Estimates, from a fitted model

# ML-estimated bulk modulus [GPa]
Gd$_2$CuSc$_2$O$_7$ is 150
Cs$_2$AgBr$_3$ is 14
Zn$_{1.92}$Te$_{0.9776}$Se$_{0.0624}$O$_4$ is 58
SrP$_{10}$ is 29
PdF is 90
CrAg2Se4 is 26
Na$_2$Zn$_3$Te$_4$ is 28
Ni$_{0.98}$Pt$_{0.02}$Hg is 130
Sm1.2Bi0.8Ir2O7 is 190
LiSn$_2$ is 39
TiV$_2$CN is 250
La$_2$N$_3$ is 100
Rh$_3$C$_2$ is 250
Ba$_2$YAlO$_6$ is 130
TmGe₂N₂ is 120
Mn$_{0.493}$Fe$_{2.3246}$In$_{0.1484}$O$_4$ is 170
PdN$_2$ is 130
Ti$_{0.9}$Nb$_{0.1}$O$_{0.0021}$ is 110
KBaTl$_2$Co$_2$F$_9$ is 46
NdFeAsO$_{0.86}$F$_{0.14}$ is 100
BaCa(TiO3)2 is 140
BaPrCo₂O₅ is 120
Y$_2$CoO$_4$ is 150
ZrNbAlN is 170